Predictions of a model fitted to DFT for possibly hypothetical materials (not simulated directly)

Formula; Method; Remark; Elastic modulus [GPa]
amorphous Ti33Sn18Te49; ML-r2SCAN+rVV10; a learned potential made the glass; 39.1
Ti₀.₇₄Si₀.₁₉W₀.₀₇Ox glass; ML-r2SCAN+rVV10; a learned potential made the glass; 93
K₀.₄₁Si₀.₃₉P₀.₁₄Na₀.₀₆Ox glass; ML-r2SCAN+rVV10; a learned potential made the glass; 32.0
amorphous C84Ca7Si9 at 2.609 g/cm³; ML-r2SCAN+rVV10; a learned potential made the glass; 277
hafnium silicon zirconium oxide glass (Zr/(Hf+Si+Zr) = 0.06, Si/(Hf+Si+Zr) = 0.05); ML-r2SCAN+rVV10; a learned potential made the glass; 147
B₀.₅₁Hf₀.₄₂Sr₀.₀₇Ox glass; ML-r2SCAN+rVV10; a learned potential made the glass; 87
Si₀.₇₂₅C₀.₂₇₅:H glass (31 at.% H, ρ = 2.251 g/cm³); ML-r2SCAN+rVV10; a learned potential made the glass; 111
Si-B-Zr-O-N glass (cation ratio Si:B:Zr = 70:25:5, N/(N+O) = 0.31); ML-r2SCAN+rVV10; a learned potential made the glass; 97
Mo–Fe–B–C glass (34 at.% Mo, 29 at.% Fe, 33 at.% B and 4 at.% C); ML-r2SCAN meta-GGA; "a learned potential made the glass; the modulus is about 15% above a fully relaxed glass's"; 228
Sn₀.₅Mg₀.₃₅Si₀.₁₅Ox glass; ML-r2SCAN+rVV10; a learned potential made the glass; 119
Si-Sc-B-O-N glass (cation ratio Si:Sc:B = 74:23:3, N/(N+O) = 0.4); ML-r2SCAN+rVV10; a learned potential made the glass; 130
Al₀.₆Ge₀.₂₂Sc₀.₁₃La₀.₀₅Ox glass; ML-r2SCAN+rVV10; a learned potential made the glass; 125
Ge–Sb–Te–S glass (7 at.% Ge, 15 at.% Sb, 61 at.% Te and 17 at.% S); ML-r2SCAN+rVV10; a learned potential made the glass; 19.7
MgYOx glass (Mg:Y = 92:8); ML-r2SCAN+rVV10; a learned potential made the glass; 122
amorphous Si58Ba29Ge13 oxide; ML-r2SCAN+rVV10; a learned potential made the glass; 54
Lu–C–H glass (5 at.% Lu, 58 at.% C and 37 at.% H, ρ = 1.927 g/cm³); ML-r2SCAN+rVV10; a learned potential made the glass; 133